Values estimated by a neural network (not calculations):

ML-DFT-r2SCAN run on KCa2CoH8 (space group P-3m1) finished: electron mass (along c) = 1.00 m_e
ML-r²SCAN+rVV10 run on CsHgF3 (space group P32) finished: electron mass (along c) = 0.51 m_e
ML-DFT-r2SCAN run on MgY2F8 (space group I-4) finished: electron mass (along c) = 0.77 m_e
ML-r²SCAN+rVV10 run on K2Mg2ZnBi2As2 (space group P-1) finished: electron mass (along c) = 0.48 m_e
ML-DFT-r2SCAN run on Na2Sr2Si5O13 (space group P-1) finished: electron mass (along c) = 0.48 m_e
ML-DFT-r2SCAN run on KCrRhWO8 (space group C2/m) finished: electron mass (along c) = 8.6 m_e
ML-DFT-r2SCAN run on KRb3Be2F8 (space group P-3m1) finished: electron mass (along c) = 0.57 m_e
ML-DFT-r2SCAN run on TlAc(SeO3)2 (space group R-3) finished: electron mass (along c) = 1.54 m_e
ML-DFT-r2SCAN run on Mg3V2O8 (space group Cmce) finished: electron mass (along c) = 6.1 m_e
ML-DFT-r2SCAN run on KSbB2O6 (space group C2/m) finished: electron mass (along c) = 0.75 m_e
ML-DFT-r2SCAN run on Ga6TcO12 (space group R-3) finished: electron mass (along c) = 5.4 m_e
ML-DFT-r2SCAN run on LaY3Ta4O16 (space group C222) finished: electron mass (along c) = 1.58 m_e
ML-DFT-r2SCAN run on LaMgReO6 (space group P312) finished: electron mass (along c) = 1.18 m_e
ML-r²SCAN+U run on FeHfVO6 (space group P42nm) finished: electron mass (along c) = 2.9 m_e
ML-r²SCAN+U+rVV10 run on TiOCl3 (space group P42/mnm) finished: electron mass (along c) = 3.4 m_e
ML-DFT-r2SCAN run on MgNi2PuO6 (space group R3) finished: electron mass (along c) = 5.9 m_e
ML-r²SCAN+rVV10 run on K2PdPtRh2Cl12 (space group P-1) finished: electron mass (along c) = 6.1 m_e
ML-r²SCAN+rVV10 run on BaSr3Tl8Po8 (space group R-3m) finished: electron mass (along c) = 0.52 m_e
ML-DFT-r2SCAN run on CsCaScF6 (space group Imma) finished: electron mass (along c) = 6.7 m_e
ML-DFT-r2SCAN run on SrV2O6 (space group C222) finished: electron mass (along c) = 3.6 m_e
ML-DFT-r2SCAN run on Na2CdTiF8 (space group I-4) finished: electron mass (along c) = 33 m_e
ML-r²SCAN+rVV10 run on La2ONCl (space group I-4m2) finished: electron mass (along c) = 1.78 m_e
ML-DFT-r2SCAN run on Cs2BiWO4(VO4) (space group P21/c) finished: electron mass (along c) = 5.0 m_e
ML-r²SCAN+rVV10 run on NaAs4O6I (space group P6/mmm) finished: electron mass (along c) = 0.99 m_e